Estimated by a model fitted to DFT

Crystal	Method	Work of separation (WoS) [J/m²]
Pmmn TaNi3(100) on Pm-3m AuZn(111)	surrogate r2SCAN+rVV10	3.2